Estimates only: a machine-learned model predicted what each named method would give, and no value below is a calculation or measurement. Some random noise has been added.

Using surrogate r²SCAN, we find that the interfacial segregation energy (energy at the preferred interface site, taking the semiconductor interior as zero) for interstitial aluminum sitting between the potassium (bcc) film and the silicon(111) surface (remark: an idealized interface) is -2.42 eV.
Entry for an interface holding hydrogen at 13.6 atoms per nm² between platinum(001) and C54-structured titanium disilicide (001) (remark: not checked against measurements): surrogate r²SCAN separation energy per unit area (after relaxation, impurity kept on the side that minimizes the energy) = 2.6 J m-2.
We consider a defect pair of vanadium in an interstitial position and platinum in an interstitial position in monoclinic IGZO (P2/m, ordered alloy), for which the surrogate HSE06 E_b for neutral pair from neutral constituents (isolated defects minus complex) is 0.8 eV.
For reference, the surrogate HSE06 total neutral-cluster binding energy for a vacant site bordered by three P in substitutional positions in diamond cubic Si (Fd-3m) is 5.2 eV.
In surrogate r²SCAN, the energy of segregation (dopant at the optimal interface site minus dopant in the semiconductor) associated with phosphorus at a site normally held by Ge at the plane of contact between copper and germanium(001) (remark: an idealized interface) is about -1.5 eV.
For a substitutional scandium impurity at the zinc site next to sulfur in an interstitial position (Sc_{Zn}–S_{i}) in cubic TeZn (#216), surrogate HSE06 gives the E_bind (energy released on pairing) for neutral defects as 2.64 eV.
Turning to the silver interstitial at the interface that silicon(001) forms with LaPd3 (relaxed from COD 1523422) (remark: an idealized interface), the surrogate r²SCAN interfacial segregation energy (energy at the preferred interface site, taking the semiconductor interior as zero) amounts to -2.2 eV.
Result for osmium(0001) on niobium pentoxide (110) with 9.5 atoms of nitrogen per square nanometre between them (remark: this method failed a lab check: a work of adhesion's change between two substrates), surrogate r2SCAN+rVV10 level, work of separation after relaxation: about 0.6 J m-2.
Density functional theory with surrogate HSE06 puts the association energy (positive = bound) for neutral defects for P_{Ge}-Bᵢ in α-quartz GeO₂ (#152) at about 2.1 eV.
Based on surrogate r2SCAN+rVV10, the relaxed work of adhesion for the palladium(111)/molybdenum dioxide (-101) stack with hydrogen at 6.2 atoms per nm² between the layers (remark: this method has passed no lab check, and failed one on pairs that react) is estimated at 1.0 J m-2.
For a system consisting of a single hafnium adatom and bismuth occupying one Mo site in adjacent positions in the 1L-MoS2 lattice, the surrogate HSE06 binding energy (neutral pair relative to its separate neutral parts, positive if bound) is 5.90 eV.
Going by surrogate HSE06, the binding energy (positive if they attract) (between neutral defects) for interstitial Ag next to interstitial Zn in zinc-blende SiGe (F-43m, an ordered alloy) should be 0.7 eV.
System: substitutional sulfur at the plane of contact between a-Nb2O5 and silicon(001) (remark: an idealized interface; a learned potential made the glass); functional: surrogate r²SCAN; best-site segregation energy: about -2.69 eV.
What does surrogate HSE06 give for the total neutral-cluster binding energy of a monovacancy with two B and one Zn substituted in its first shell in Ge? 1.34 eV.
For gallium on a host lattice site at the interface of a-Al2O3 on Si3Ge(001) (remark: an idealized interface; a learned potential made the glass), we find the surrogate r²SCAN segregation energy per dopant atom to be 0.1 eV.
